ML-DFT-r2SCAN predicts that Ca6 Ir2 Ru3 Zn3 (Pm$\bar{3}$m, no. 221) has a log moment slope with log volume of 1.82.